Estimates, from a fitted model

For each compound: ML-estimated bandgap [electron-volts]; ML-estimated bulk modulus [GPa]; ML-estimated volume per atom [Å³]; ML-estimated Debye temperature [K]
Rb0.8K0.2CrSe2: 1.32 46.9 24.3 243
Sn0.05Pb0.95Te0.5Se0.35S0.15: 0.27 46.0 30.4 172
Na3Li2Al3O7: 6.11 78 11.25 618
CaBa2As2: 1.43 32.8 34.4 197
NaZn2BCl2S3: 4.62 23.1 23.1 227
Ge0.2Te0.72Pb0.8Se0.28: 0.32 38.8 30.9 167
ZnTe0.8S0.2: 2.22 58 26.2 236
Lu(SbO2)2: 2.95 60 16.34 267
Ca3ZnRh6O13: 1.75 186 10.75 447
La0.9506Sr0.0294FeO3: 2.21 169 12.12 470
LiAsSe1.95S0.05: 1.18 26.7 22.0 213
Pr3BMoO9: 3.21 98 13.22 374
Ba2CdSeO6: 3.08 122 14.14 381
SrReH9: 3.73 26.5 9.66 317
CoAs2S2O2 (C2/m): 2.03 32.1 18.01 248
C7H4N3ORb: 2.93 13.6 11.85 260
AgBi0.6Tb1.4I7: 2.00 16.0 39.2 115
GdAgSe0.7O1.3: 2.17 90 17.23 269
NaCrZrS3.6Se0.4: 1.33 51 20.6 298
Si3Sb2O9: 5.00 44.1 13.99 408
SI4: 1.62 9.8 39.7 101
Cd0.99Zn0.01Te: 1.50 41.4 33.1 160
CeCsSe4: 1.55 26.2 32.1 165
Al1.5Cu0.44Se2.56: 2.71 52 23.2 271
Ge0.85Sn0.15Bi4Te7: 0.20 36.1 32.3 154
CsLuCdTe1.8S1.2: 2.14 23.6 32.6 153
Mg2InLiTe4: 2.23 31.8 32.6 185
Pb2Tl2O7: 1.78 153 13.80 287
ZrTl2BaSe4: 1.45 29.8 29.8 161
MoS2Sm3Te6Tl3: 0.61 32.7 30.1 154
Cu0.5GeCa1.6975Ba0.0525S4: 2.60 52 21.9 316
Na3Mn2Ge3B9O28: 2.31 55 11.76 464